formula, symmetry, case, theory, remark, result
strontium niobium nitride Sr2Nb2N5, C2/m, -, ML-r2SCAN meta-GGA, -, incompressibility 111 GPa
Pm-3m KMgF3(100) on Fm-3m Mg2Si(110), -, -, ML-r2SCAN+rVV10 with HSE06 band edges, -, valence band offset of the film with respect to the substrate -6.64 eV
Ca3Mg2Nb10O20, Pmc21, -, ML-r2SCAN meta-GGA, without LO-TO splitting, maximum zone-center phonon frequency (no LO-TO splitting) 752 cm^-1
Im-3m Nb(110) on Pm-3m KZnF3(100), -, -, ML-r2SCAN+rVV10 with HSE06 band edges, this method failed a lab check, φ_Bn 1.93 eV
Au2SiSe3, P2_1/c, -, ML-r2SCAN meta-GGA, -, conduction-band effective mass 0.51 m0
SmPb2O4Cl, P4/mmm, -, ML-HSE06 hybrid DFT, -, ε_inf 4.85
1L-BiOI contacted by TaS2, -, -, ML-r2SCAN+rVV10 with HSE06 band edges, this method failed a lab check, φ_Bn 1.22 eV
BaSrMg2Ta2N6, P2/c, -, ML-r2SCAN meta-GGA, -, incompressibility 100 GPa
Ba3Ag on amorphous SiO2, -, -, ML-r2SCAN meta-GGA, a learned potential made the glass; this method failed a lab check, effective work function 2.82 eV
K3TlBr6, P21/c, -, ML-r2SCAN+rVV10, -, conduction-band effective mass 1.11 m0
zirconium tantalum boride ZrTa5B12, Cm, -, ML-r2SCAN meta-GGA, -, predicted energy band gap 0.00 eV
Al3Sc (111) on a corundum-structured In2O3 (0001) substrate, -, -, ML-r2SCAN+rVV10, this method failed a lab check, ideal work of separation 1.70 J m⁻²
(0 1 1) Si2BRh9 surface, Pnma, -, ML-RPBE, -, energy of hydrogen adsorption with the revised Perdew–Burke–Ernzerhof (RPBE) functional -0.48 eV
Li3ThH5Ir, I4/m, -, ML-r2SCAN meta-GGA, -, intrinsic resistivity at 300 K 37.2 μΩ·cm
Ti2GaC, P63/mmc, "Ti migration by the vacancy mechanism, path: the easiest", ML-r2SCAN on a learned potential's paths, -, diffusion energy barrier 3.31 eV
TaSe3 (10-1)/t-HfO2 (101), -, -, ML-r2SCAN+rVV10 with HSE06 band edges, this method failed a lab check, φ_Bn 3.53 eV